Approximate values from a learned model for materials that may not exist

We ran ML-r²SCAN on K in Au at 500 K and found that its free energy change per solute atom on segregation from the bulk to grain boundaries is -1.00 eV.
We ran ML-r²SCAN+rVV10 on Pt(111) deposited on C-terminated W<sub>2</sub>C(110) (remark: this method failed a lab check) and found that its W<sub>sep</sub> is 3.67 J m-2.
When a-Ge<sub>0.14</sub>Sb<sub>0.04</sub>Se<sub>0.41</sub>S<sub>0.41</sub> is calculated with ML-r²SCAN+D3 (remark: a learned potential made the glass), the ΔE<sub>form</sub> is -0.06 eV per atom.
We ran ML-r²SCAN+U on Ag<sub>5</sub>Mn<sub>3</sub>Sb<sub>2</sub>O<sub>10</sub> (P1, triclinic) (remark: without LO-TO splitting) and found that its highest phonon wavenumber at q = 0 (without LO–TO splitting) is 645 1/cm.
When Mg3Zn2Y2 (Immm) is calculated with ML-r²SCAN, the elastic shear modulus is 30.1 GPa.
When the VCoSi/Si(001) interface, with Pd segregated at the interface is calculated with ML-r²SCAN with HSE06 band edges (remark: this method failed a lab check), the electron injection barrier is 0.67 eV.
When I4/mcm CuAl2(110) on P63/mmc Zr(0001) is calculated with ML-r²SCAN+rVV10 (remark: this method failed a lab check), the W<sub>sep</sub> is 3.45 J m-2.
When Ca vacancy hopping in Ca<sub>2</sub>SnO<sub>4</sub> (P4<sub>1</sub>22, tetragonal) (ion charge: 2, path: the easiest) is calculated with ML-HSE06 on a learned potential's paths, the migration barrier is 0.78 eV.
We ran ML-r²SCAN+rVV10 on the cubic TaN(100)/cubic CaS(100) interface (remark: this method failed a lab check) and found that its W<sub>sep</sub> is 0.80 J m-2.
When bilayer YO(OH) is calculated with ML-r²SCAN+rVV10 (remark: this method failed a lab check), the work of separation W<sub>sep</sub> is 0.671 J m-2.
We ran ML-r²SCAN on the (101) surface of GdCoGa (Pnma) and found that its F adsorption energy (r2SCAN) is -2.50 eV.
We ran ML-r²SCAN on Mo<sub>3</sub>GeAl<sub>4</sub> (P6/mmm, hexagonal) and found that its compression modulus is 168 GPa.
When Y<sub>5</sub>Rh<sub>2</sub>In<sub>4</sub> (Pbam, orthorhombic) is calculated with ML-r²SCAN, the predicted band gap is 0.00 eV.
We ran ML-r²SCAN on Yb(BH<sub>4</sub>)<sub>3</sub> (Fm-3c, cubic) and found that its electron effective mass is 22.3 mₑ.
We ran ML-r²SCAN+rVV10 on Na(110) deposited on MgWO<sub>4</sub>(010) (remark: this method failed a lab check) and found that its W<sub>sep</sub> is 0.57 J m-2.
We ran ML-r²SCANh on CuAlO2 (R-3m) and found that its static ε<sub>r</sub> is 8.6.
We ran ML-r²SCAN on Al<sub>7</sub>GaN<sub>8</sub> (Cc, monoclinic) (T = 300 K) and found that its isotopically pure lattice thermal conductivity is 129 W m-1 K-1.
We ran ML-r²SCAN on Y12Fe15N28 (R3m) and found that its compression modulus is 155 GPa.
We ran ML-HSE on CaLaZnRuO6 (I-4) and found that its predicted band gap is 2.60 eV.
When the cubic Pt(110)/orthorhombic YScO<sub>3</sub>(001) interface is calculated with ML-r²SCAN+rVV10 (remark: this method failed a lab check), the W<sub>sep</sub> is 2.06 J m-2.
We ran ML-r²SCAN on the (110) face of MoZr<sub>2</sub>O (C2/c, monoclinic) and found that its work function Φ is 3.28 eV.
When Y2Ru2O7 (Cmcm) is calculated with ML-HSE, the ε<sub>∞</sub> is 6.06.
We ran ML-r²SCAN with HSE06 band edges on the Sb<sub>Pb</sub> defect in palmierite (K<sub>2</sub>Pb(SO<sub>4</sub>)<sub>2</sub>) (remark: further charges may be stable) and found that its charge-state transition level (+/0) referenced to the VBM is 3.86 eV.
We ran ML-r²SCAN+rVV10 with HSE06 band edges on rhombohedral Y<sub>2</sub>C(0001) on top of monoclinic LuTaO<sub>4</sub>(010) (remark: this method failed a lab check) and found that its electron injection barrier is 0.75 eV.
When CsInSb4 (Fdd2) is calculated with ML-r²SCAN, the hole mass is 0.60 mₑ.
When monolayer ZrNCl on Pt(100) is calculated with ML-r²SCAN+rVV10, the unrelaxed work of separation W<sub>sep</sub> is 0.44 J m-2.
We ran ML-r²SCAN on Fe<sub>7</sub>Mg<sub>6</sub> (R-3m, rhombohedral) and found that its compression modulus is 79 GPa.
We ran ML-r²SCAN on BiSbO<sub>4</sub> (C2/c, monoclinic) and found that its ε<sub>∞</sub> is 4.88.
We ran ML-r²SCAN on Ag<sub>2</sub>InGaSe<sub>4</sub> (Pc, monoclinic) (T = 300 K) and found that its isotopically pure lattice thermal conductivity is 0.57 W m-1 K-1.
We ran ML-r²SCAN+rVV10 on a-In<sub>0.88</sub>Sn<sub>0.09</sub>Si<sub>0.03</sub>O<sub>1.56</sub> (remark: a learned potential made the glass) and found that its per-atom formation energy is -1.82 eV per atom.
We ran ML-r²SCAN+rVV10 on Sr<sub>2</sub>CaPbO (P4/mmm, tetragonal) and found that its compression modulus is 51.1 GPa.
When interstitial O in GeVO4 (P-421m) is calculated with ML-r²SCAN+rVV10 with HSE06 band edges (remark: further charges may be stable), the charge-state transition level (0/-) referenced to the VBM is 2.06 eV.